# Values estimated by a neural network

compound; symmetry; theory; result
InScO3; Pnma; ML-PBE0; electronic part of the relative permittivity (ε_el) 4.2
titanium vanadium oxide TiVO4; Cm; ML-hybrid DFT (HSE06); electronic part of the relative permittivity (ε_el) 5.4
Al3InTe5P2S6; Cmm2; ML-hybrid DFT (HSE06); electronic part of the relative permittivity (ε_el) 6.1
GeAsO(PO4); P-1; ML-r2SCAN+U and HSE06; electronic part of the relative permittivity (ε_el) 3.2
strontium yttrium oxide Sr2Y2O5; P63/mcm; ML-DFT (r2SCAN); electronic part of the relative permittivity (ε_el) 3.6
lithium bismuth selenide LiBiSe2; R-3m; ML-hybrid DFT (HSE06); electronic part of the relative permittivity (ε_el) 11
Cs9Ca2Np3Cu4Se18; C2; ML-DFT (r2SCAN); r2SCAN electronic dielectric constant 6.7
tantalum silver oxide TaAgO4; I41/a; ML-hybrid DFT (HSE06); electronic part of the relative permittivity (ε_el) 7.2
barium niobium oxide BaNb4O11; P6322; ML-DFT (r2SCAN); electronic part of the relative permittivity (ε_el) 5.7
Sr3V2GeO9; C2; ML-hybrid DFT (HSE06); electronic part of the relative permittivity (ε_el) 4.9
Si2Se3; C2/m; ML-DFT (r2SCAN); r2SCAN electronic dielectric constant 5.1
KCa2(HAsO4)(H2AsO4)3·2H2O; P1; ML-hybrid DFT (HSE06); electronic part of the relative permittivity (ε_el) 2.5
Rb2NaAl7In4As12; Ibam; ML-hybrid DFT (HSE06); electronic part of the relative permittivity (ε_el) 8
Ti3Ni3Te2Cl8O8; P2/m; ML-hybrid DFT (HSE06); electronic part of the relative permittivity (ε_el) 4.0
ZnBe2Se3; P3m1; ML-r2SCAN and r2SCAN+rVV10; electronic part of the relative permittivity (ε_el) 5.9
Sr3Ge2S7; I4/mmm; ML-DFT (r2SCAN); r2SCAN electronic dielectric constant 6.5
potassium aluminum niobium nitride KAl2NbN4; Pmn21; ML-DFT (r2SCAN); electronic part of the relative permittivity (ε_el) 4.9
magnesium cadmium zinc sulfide MgCd2ZnS4; I-4; ML-DFT (r2SCAN); r2SCAN electronic dielectric constant 5.0
TlBi2CuO2Se2; P-4m2; ML-hybrid DFT (HSE06); electronic part of the relative permittivity (ε_el) 11
Ba3AgTiO6; P21/c; ML-hybrid DFT (HSE06); electronic part of the relative permittivity (ε_el) 5.0
aluminum nickel oxide Al2Ni4O9; P-3c1; ML-hybrid DFT (HSE06); electronic part of the relative permittivity (ε_el) 9
Ba2Cu2TeSF2; P4mm; ML-hybrid DFT (HSE06); electronic part of the relative permittivity (ε_el) 5.2
Fr2Fe6SiRu2S20; Cc; ML-hybrid DFT (HSE06); electronic part of the relative permittivity (ε_el) 9
Ca3Ti3V4Cu3Si3O24; P-1; ML-DFT (r2SCAN); electronic part of the relative permittivity (ε_el) 6.3